compound & method & result \\
\hline
olivine-type BeAl$_2$O$_4$(100) on hexagonal BN(0001) & ML-r2SCAN+rVV10 with HSE06 band edges & band offset VBM(BeAl$_2$O$_4$) − VBM(BN) 0.2 eV \\
cubic Mg$_3$NF$_3$(100) on monoclinic Te$_2$O$_5$(001) & ML-r2SCAN+rVV10 with HSE06 band edges & band offset VBM(Mg$_3$NF$_3$) − VBM(Te$_2$O$_5$) 1.1 eV \\
R-3 CrGeTe3(0001) on P63mc BeO(11-20) & ML-r2SCAN+rVV10 with HSE06 band edges & band offset VBM(CrGeTe$_3$) − VBM(BeO) 3.3 eV \\
P42/mnm FeF2(101) on P42/mnm MgF2(101) & ML-r2SCAN+rVV10 with HSE06 band edges & band offset VBM(FeF$_2$) − VBM(MgF$_2$) 4.7 eV \\
tetragonal WO$_3$(001) on cubic ZnS(110) & ML-r2SCAN+rVV10 with HSE06 band edges & band offset VBM(WO$_3$) − VBM(ZnS) -2.0 eV \\
monoclinic ZnWO$_4$(110) on tetragonal RbN$_3$(001) & ML-r2SCAN+rVV10 with HSE06 band edges & band offset VBM(ZnWO$_4$) − VBM(RbN$_3$) -1.6 eV \\
Fm-3m ZrO2(111) on Pm-3m BaSnO3(110) & ML-r2SCAN+rVV10 with HSE06 band edges & band offset VBM(ZrO$_2$) − VBM(BaSnO$_3$) 0.3 eV \\
trigonal Se(10$\bar{1}$0) on wurtz-stannite Cu$_2$HgSiSe$_4$(110) & ML-r2SCAN+rVV10 with HSE06 band edges & band offset VBM(Se) − VBM(Cu$_2$HgSiSe$_4$) -0.2 eV \\